Estimated by a model fitted to DFT

{"formula": "tetragonal HfO2(001)/GeS(100)", "xc": "surrogate r2SCAN+rVV10", "W_sep [J/m2]": 0.4}
{"formula": "Pm-3m HfIr3(100) on Cmcm YGe(111)", "xc": "surrogate r2SCAN+rVV10", "W_sep [J/m2]": 4.6}
{"formula": "Pd2B(010)/NaHF2(01-12)", "xc": "surrogate r2SCAN+rVV10", "remark": "this method failed a lab check: work of separation", "W_sep [J/m2]": 0.4}
{"formula": "Fd-3m ZrW2(110) on P-6m2 LiPd(10-10)", "xc": "surrogate r2SCAN+rVV10", "W_sep [J/m2]": 3.8}
{"formula": "Co2MnGe(111)/Ba3In2O6(001)", "xc": "surrogate r2SCAN+rVV10", "remark": "this method failed a lab check: work of separation", "W_sep [J/m2]": 1.5}
{"formula": "MnAs(10-10)/GeSe(001)", "xc": "surrogate r2SCAN+rVV10", "remark": "this method failed a lab check: work of separation", "W_sep [J/m2]": 0.9}
{"formula": "Hf3Ge2(110)/KLaO2(0001)", "xc": "surrogate r2SCAN+rVV10", "remark": "this method failed a lab check: work of separation", "W_sep [J/m2]": 0.4}
{"formula": "Pnma Ir3Si4(100) on Fm-3m YP(100)", "xc": "surrogate r2SCAN+rVV10", "W_sep [J/m2]": 1.5}
{"formula": "NbP(103)/WSe2(0001)", "xc": "surrogate r2SCAN+rVV10", "remark": "this method failed a lab check: work of separation", "W_sep [J/m2]": 0.4}
{"formula": "HgIn(01-12)/monoclinic HfZrO4(001) [ferroelectric hafnia (100)]", "xc": "surrogate r2SCAN+rVV10", "remark": "this method failed a lab check: work of separation", "W_sep [J/m2]": 0.6}
{"formula": "Sn(100)/ThO2(110)", "xc": "surrogate r2SCAN+rVV10", "remark": "this method failed a lab check: work of separation", "W_sep [J/m2]": 0.6}
{"formula": "Y(0001) on N-ended MoN(11−20) (δ-MoN structure)", "xc": "surrogate r2SCAN+rVV10", "remark": "this method has passed no lab check, and failed one on pairs that react", "W_sep [J/m2]": 3.7}
{"formula": "I4/mcm Ta2Ni(110) on P-3m1 Ni2In3(0001)", "xc": "surrogate r2SCAN+rVV10", "W_sep [J/m2]": 3.5}
{"formula": "Pd4Se(001)/Ni3Se2(10-11)", "xc": "surrogate r2SCAN+rVV10", "W_sep [J/m2]": 2}
{"formula": "Ti2GaC(10-10)/Si(110)", "xc": "surrogate r2SCAN+rVV10", "remark": "this method failed a lab check: work of separation", "W_sep [J/m2]": 1.8}
{"formula": "CoSi(111)/Hf2N2S(0001)", "xc": "surrogate r2SCAN+rVV10", "remark": "this method failed a lab check: work of separation", "W_sep [J/m2]": 3}
{"formula": "LaZn5(0001)/Ba2PCl(0001)", "xc": "surrogate r2SCAN+rVV10", "remark": "this method failed a lab check: work of separation", "W_sep [J/m2]": 0.5}
{"formula": "TmIn3(100)/Mg2Ge(110)", "xc": "surrogate r2SCAN+rVV10", "remark": "this method failed a lab check: work of separation", "W_sep [J/m2]": 1.5}
{"formula": "Pd13Te3(100)/ZnTe(100)", "xc": "surrogate r2SCAN+rVV10", "remark": "this method failed a lab check: work of separation", "W_sep [J/m2]": 1.6}
{"formula": "TiAl(001)/NbAs(103)", "xc": "surrogate r2SCAN+rVV10", "W_sep [J/m2]": 4.1}
{"formula": "LaRh2(110)/CaF2(110)", "xc": "surrogate r2SCAN+rVV10", "remark": "this method failed a lab check: work of separation", "W_sep [J/m2]": 1.1}
{"formula": "Zr3Al3C5(0001)/tetragonal MoO2(001)", "xc": "surrogate r2SCAN+rVV10", "W_sep [J/m2]": 2.6}
{"formula": "Fd-3m Ti2C(110) on P42/nmc ZrO2(001)", "xc": "surrogate r2SCAN+rVV10", "remark": "this method failed a lab check: work of separation", "W_sep [J/m2]": 2.3}
{"formula": "Ca3V2O8(201)/Rb2P3(111)", "xc": "surrogate r2SCAN+rVV10", "W_sep [J/m2]": 0.6}
{"formula": "Cr(110) deposited on TiSi-terminated Ti5Si3(0001)", "xc": "surrogate r2SCAN+rVV10", "remark": "this method has passed no lab check, and failed one on pairs that react", "W_sep [J/m2]": 3.7}
{"formula": "PdTe(10-10)/In(110)", "xc": "surrogate r2SCAN+rVV10", "W_sep [J/m2]": 1.2}
{"formula": "ZrSi(010)/tetragonal HfO2(001)", "xc": "surrogate r2SCAN+rVV10", "remark": "this method failed a lab check: work of separation", "W_sep [J/m2]": 1}
{"formula": "Pb2O3(100)/HfSe3(001)", "xc": "surrogate r2SCAN+rVV10", "W_sep [J/m2]": 0.4}
{"formula": "ferroelectric orthorhombic ZrO2(100)/BaTe(100)", "xc": "surrogate r2SCAN+rVV10", "W_sep [J/m2]": 0.9}
{"formula": "NiSi2(111)/IrO2(110)", "xc": "surrogate r2SCAN+rVV10", "W_sep [J/m2]": 3.3}
{"formula": "Cd(0001) deposited on Sc2Si2O7(110)", "xc": "surrogate r2SCAN+rVV10", "remark": "this method failed a lab check: a work of adhesion's change between two substrates", "W_sep [J/m2]": 0.5}
{"formula": "Ba2PdF6(100)/Li3NbO4(100)", "xc": "surrogate r2SCAN+rVV10", "W_sep [J/m2]": 0.7}